Estimated by a model fitted to DFT

{"formula": "zinc-blende SiC", "case": "C(Si)–Ag(Si) center", "xc": "ML-predicted HSE06", "remark": "shallow levels aren't counted", "donor level (+1/0) above E_v [eV]": 0.21}
{"formula": "Si3N4", "sg": "P63/m", "case": "C migration by the interstitial mechanism, β-phase, charge +2", "xc": "ML-estimated HSE06", "migration barrier [eV]": 1.02}